# Estimates from a network trained on simulations for real and hypothetical materials (not first-principles results)

At the ML-r2SCAN shifted to the HSE06 gap level, KGdBi2Se2O11 in R3m shows a refractive index extrapolated to infinite wavelength of 1.96.
At the ML-DFT (r2SCAN) level, monoclinic LaAu6 in No. 15 shows a volume-specific absorption cross-section σ_abs/V of a small sphere in H₂O (400–700 nm) of 22.1 μm²/μm³.